| Crystal | Space group | Case | Method | Ionization potential (IP) [eV] |
|---|---|---|---|---|
| TlPb2PuBr8 | P-1 | (221) surface | ML-r²SCAN+rVV10 | 5.9 |
| K2CaPbO4 | P2/m | (101) surface | ML-r²SCAN+rVV10 | 4.1 |
| CuLa2S4(12-1) | P21/c, monoclinic | - | ML-r2SCAN meta-GGA | 5.1 |
| ScCdRaF7(10-2) | P21/c, monoclinic | - | ML-r²SCAN+U | 8.3 |